At the ML-r²SCAN level, HfV₂Co (Pmn2₁, orthorhombic) shows an ω_p of 2.27 eV.
At the ML-r²SCAN level, the ZnGaSiN₃(100) surface (C222₁, orthorhombic) shows a surface energy σ of 2.20 J m⁻².
At the ML-r2SCAN+U level, CaTi₁₁Zn₂₄ (P2, monoclinic) shows a heat of formation of -0.25 eV atom⁻¹.
According to ML-r²SCAN, Y₃Mg₂CrS₈ (R3̄m, rhombohedral) (temperature: 300) has a direction-averaged phonon thermal conductivity of the isotopically pure crystal at 300 K from the Boltzmann transport equation with r2SCAN of 8.9 W/(m K).